Machine-learning estimates, not calculations

4H-silicon carbide, B incorporated on the C sublattice complexed with La incorporated on the C sublattice / ML-HSE06 hybrid DFT / Eb (energy cost of separating the pair) for B_C^{-1} + La_C^{-1} → (B_C-La_C)^{-2}: -0.22 eV